Surrogate-model predictions

{"formula": "film of tetragonal Sr2Nb5O9 (001) on hexagonal Ta2GaC (0001)", "xc": "ML-estimated r2SCAN+rVV10", "work of separation [J/m²]": 2.07}
{"formula": "film of hexagonal Pt2Ge (10-11) on W (111) (Im-3m)", "xc": "ML-estimated r2SCAN+rVV10", "work of separation [J/m²]": 4.66}
{"formula": "film of cubic TiRe (100) on cubic ZrRu (100)", "xc": "ML-estimated r2SCAN+rVV10", "work of separation [J/m²]": 5.7}
{"formula": "Ir (111) coating on Al-terminated 211 MAX-type Ti2AlN (0001)", "xc": "ML-estimated r2SCAN+rVV10", "remark": "this method has passed no lab check, and failed one on pairs that react", "work of separation [J/m²]": 4.81}
{"formula": "film of orthorhombic Ca2SnO4 (010) on tetragonal CuPN2 (110)", "xc": "ML-estimated r2SCAN+rVV10", "work of separation [J/m²]": 1.81}
{"formula": "film of tetragonal Co2B (110) on hexagonal Tb (10-11)", "xc": "ML-estimated r2SCAN+rVV10", "work of separation [J/m²]": 4.27}
{"formula": "film of cubic HfN (100) on cubic YPd3 (110)", "xc": "ML-estimated r2SCAN+rVV10", "work of separation [J/m²]": 2.84}
{"formula": "film of tetragonal Cu2CdSiTe4 (001) on cubic LiH (100)", "xc": "ML-estimated r2SCAN+rVV10", "work of separation [J/m²]": 0.51}
{"formula": "Pnma TcP3(100) on Fm-3m MgO(100)", "xc": "ML-estimated r2SCAN+rVV10", "work of separation [J/m²]": 0.56}
{"formula": "Pm-3m BaNbO3(100) on Im-3m Ta(110)", "xc": "ML-estimated r2SCAN+rVV10", "work of separation [J/m²]": 3.04}
{"formula": "film of hexagonal HfB2 (10-11) on cubic Na (100)", "xc": "ML-estimated r2SCAN+rVV10", "work of separation [J/m²]": 1.29}
{"formula": "film of orthorhombic BaPbO3 (001) on rhombohedral RbErS2 (10-14)", "xc": "ML-estimated r2SCAN+rVV10", "work of separation [J/m²]": 0.93}
{"formula": "Ca (111) coating on FeB-type ZrSi (111)", "xc": "ML-estimated r2SCAN+rVV10", "remark": "this method has passed no lab check, and failed one on pairs that react", "work of separation [J/m²]": 1.85}
{"formula": "film of cubic TbMg (111) on cubic Mg2Sn (111)", "xc": "ML-estimated r2SCAN+rVV10", "remark": "this method failed a lab check: work of separation", "work of separation [J/m²]": 1.53}
{"formula": "film of cubic SrTl (100) on cubic NiAl (110)", "xc": "ML-estimated r2SCAN+rVV10", "work of separation [J/m²]": 1.93}
{"formula": "film of cubic TiIr3 (110) on rhombohedral Bi3Se4 (0001)", "xc": "ML-estimated r2SCAN+rVV10", "work of separation [J/m²]": 2.53}
{"formula": "film of orthorhombic ScGe (111) on orthorhombic Ca3Ti2O7 (100)", "xc": "ML-estimated r2SCAN+rVV10", "remark": "this method failed a lab check: work of separation", "work of separation [J/m²]": 1.05}
{"formula": "film of cubic ZrN (100) on cubic ErAs (100)", "xc": "ML-estimated r2SCAN+rVV10", "work of separation [J/m²]": 1.37}
{"formula": "film of cubic NdCd (100) on orthorhombic GeS (100)", "xc": "ML-estimated r2SCAN+rVV10", "remark": "this method failed a lab check: work of separation", "work of separation [J/m²]": 2.36}
{"formula": "film of cubic SiC2N4 (110) on cubic NaF (100)", "xc": "ML-estimated r2SCAN+rVV10", "work of separation [J/m²]": 0.1}
{"formula": "film of orthorhombic Sr2PdO3 (001) on rhombohedral AlF3 (10-14)", "xc": "ML-estimated r2SCAN+rVV10", "work of separation [J/m²]": 0.67}
{"formula": "film of trigonal Ti2O (01-11) on tetragonal Mo3B2 (100)", "xc": "ML-estimated r2SCAN+rVV10", "work of separation [J/m²]": 4.11}
{"formula": "film of tetragonal ScVO4 (101) on orthorhombic Si2N2O (110)", "xc": "ML-estimated r2SCAN+rVV10", "work of separation [J/m²]": 1.63}
{"formula": "film of hexagonal Pd2Ge (10-10) on orthorhombic Ag2GeO3 (001)", "xc": "ML-estimated r2SCAN+rVV10", "remark": "this method failed a lab check: work of separation", "work of separation [J/m²]": 2.11}